Approximate values: calculated results with some random noise added.

The approximate HSE value of the association energy for neutral pair from neutral constituents (positive = bound) for a carbon dopant on a nitrogen site neighboring a hydrogen interstitial (C_N–H_i) in c-BN is about 5.16 eV.
Within the approximate HSE approximation, the association energy for neutral pair from neutral constituents (positive = bound) for a selenium dopant on an arsenic site neighboring a tellurium dopant on an arsenic site (Se_As–Te_As) in cubic GaAs takes the value about -0.26 eV.
In approximate HSE, the association energy for neutral pair from neutral constituents (positive = bound) associated with an aluminum dopant on a zinc site neighboring an aluminum dopant on a zinc site (Al_Zn–Al_Zn) in zinc-blende ZnTe is 0.58 eV.
For a silicon dopant on a gallium site neighboring a zinc vacancy defect (Si_Ga–Vac_Zn) in InGaZnO4 (P2/m, compositionally ordered alloy) (remark: the host may rearrange around v_Zn(0)), the association energy for neutral pair from neutral constituents (positive = bound) expected from approximate HSE is about 2.5 eV.
The approximate HSE prediction for the association energy for neutral pair from neutral constituents (positive = bound) of antimony on a lattice site neighboring tellurium on a lattice site (Sb_Si–Te_Si) in diamond cubic Si is about 0.42 eV.
For platinum on a lattice site neighboring interstitial silicon (Pt_Si–Si_i) in diamond cubic Si (Fd-3m) (remark: Pt_Si–Si_i(0) has rearranged away from the named sites), we find the approximate HSE association energy for neutral pair from neutral constituents (positive = bound) to be about 3.50 eV.
Checked the approximate HSE association energy for neutral pair from neutral constituents (positive = bound) for a single vacancy neighboring a single vacancy (Vac_Si–Vac_Si) in diamond cubic Si (Fd-3m) and got 2.39 eV.
For the association energy for neutral pair from neutral constituents (positive = bound) for aluminum on a lattice site neighboring phosphorus on a lattice site (Al_Si–P_Si) in Si-I, the approximate HSE value is 2.3 eV.
Property: association energy for neutral pair from neutral constituents (positive = bound); system: a carbon dopant on a gallium site neighboring interstitial nitrogen (C_Ga–N_i) in wurtzite GaN; approximate HSE value: about 4.09 eV.
Within the approximate HSE approximation, the association energy for neutral pair from neutral constituents (positive = bound) for a boron-on-nitrogen antisite neighboring a silicon dopant on a boron site (B_N–Si_B) in h-BN (P6_3/mmc) takes the value 1.9 eV.
